Neither calculated nor measured, every value below is a machine-learned model's estimate of what the named method would find. Some random noise has been added.

Property: segregation energy per atom (most stable interface position minus a position inside the semiconductor); system: Mg occupying one Si site in the interfacial region of Hf/SiGe(001) (remark: an idealized interface); ML-estimated r2SCAN value: -2.9 eV.
With the ML-estimated r2SCAN functional, the bulk-to-interface segregation energy for the In_Si substitutional defect at the boundary between SiGe(110) and a film of Co (remark: an idealized interface) works out to about -0.6 eV.
Density functional theory with ML-estimated r2SCAN puts the segregation energy (minimum dopant energy over interface sites minus its energy within the semiconductor) for the Ru interstitial located at the SiGe(001)/YGe (CrB type) boundary (remark: an idealized interface) at -2.35 eV.
Property: best-site segregation energy; system: interstitial Mo at the plane of contact between Cu and Si(111) (remark: an idealized interface); ML-estimated r2SCAN value: -1.36 eV.
Estimated segregation energy for one Na atom in an interstitial position at the interface of PdSn3 on Si(001) (remark: an idealized interface) (ML-estimated r2SCAN): -2.4 eV.
Entry for the Y/Si(110) interface with one Cl atom in an interstitial position (remark: an idealized interface): ML-estimated r2SCAN minimum segregation energy (interface minus semiconductor interior, at the most favourable site) = -4.21 eV.
Our ML-estimated r2SCAN estimate of the segregation energy (negative when the best interface site is more stable than a site inside the semiconductor) for the LaCu2/Ge(110) interface with interstitial S (remark: an idealized interface) is -3.7 eV.
Applied to substitutional P on the Si site at the buried interface of Cr-covered Si(111) (remark: an idealized interface), ML-estimated r2SCAN gives the segregation energy (negative when the best interface site is more stable than a site inside the semiconductor) as -1.38 eV.
The ML-estimated r2SCAN result for the interface segregation energy (lowest-energy interface site minus semiconductor bulk site) of an interstitial Ta atom at the interface of Er3Si5 (AlB2 type with ordered vacancies) on Si(110) (remark: an idealized interface) is -2.9 eV.
In the ML-estimated r2SCAN description of an extra O atom between lattice sites at the interface of Mo on Ge(001) (remark: an idealized interface), the segregation energy per dopant atom is about -0.57 eV.
As for the Cl_i defect where Hf5Ge3 meets Ge(111) (remark: an idealized interface), the best-site segregation energy with ML-estimated r2SCAN comes out at -4.05 eV.
